# Neural-network predictions for real and hypothetical materials (not first-principles results)

CuSeS (space group Pca21), (001) surface by ML-vdW-DF-cx => surface energy 0.36 J/m2